## V3Sn/alumina stack
ML-r2SCAN meta-GGA results
remark: a learned potential made the glass; this method failed a lab check
effective work function: 4.2 eV

## Y3Lu on amorphous Al2O3
ML-r2SCAN meta-GGA results
remark: a learned potential made the glass; this method failed a lab check
effective work function: 3.4 eV

## crystalline platinum carbide/zirconia stack, interfacial oxygen 7 nm⁻²
ML-r2SCAN meta-GGA results
remark: a learned potential made the glass; this method failed a lab check
effective work function: 4.8 eV

## hafnium monosilicide/zirconia stack, interfacial oxygen 7 nm⁻²
ML-r2SCAN meta-GGA results
remark: a learned potential made the glass; this method failed a lab check
effective work function: 3.7 eV

## largely disordered IrCo on amorphous HfO2
ML-r2SCAN meta-GGA results
remark: a learned potential made the glass; this method failed a lab check
effective work function: 4.8 eV

## Mo3Ta on amorphous Al2O3 with 4.5 O/nm² between them
ML-r2SCAN meta-GGA results
remark: a learned potential made the glass; this method failed a lab check
effective work function: 4.4 eV

## Cr3Y/zirconia stack, interfacial oxygen 2 nm⁻²
ML-r2SCAN meta-GGA results
remark: a learned potential made the glass; this method failed a lab check
effective work function: 3.6 eV

## crystalline Nb3AuN4/hafnium oxide stack
ML-r2SCAN meta-GGA results
remark: a learned potential made the glass; this method failed a lab check
effective work function: 4.2 eV

## crystalline ruthenium/silica stack
ML-r2SCAN meta-GGA results
remark: a learned potential made the glass; this method failed a lab check
effective work function: 4.6 eV

## NiOs/hafnium oxide stack, interfacial oxygen 7 nm⁻²
ML-r2SCAN meta-GGA results
remark: a learned potential made the glass; this method failed a lab check
effective work function: 5.3 eV

## Au3La/hafnium oxide stack, interfacial oxygen 2 nm⁻²
ML-r2SCAN meta-GGA results
remark: a learned potential made the glass; this method failed a lab check
effective work function: 4.1 eV

## NiPb/alumina stack, interfacial oxygen 7 nm⁻²
ML-r2SCAN meta-GGA results
remark: a learned potential made the glass; this method failed a lab check
effective work function: 5.0 eV